# ML estimates

[ML-r2SCAN+rVV10 and r2SCAN] SnAg2Se3 (Cmc21): total infrared absorption intensity = 736 km/mol
[ML-r2SCAN+U and HSE06] Al3Ge2O8 (P21/c): total infrared absorption intensity = 10048 km/mol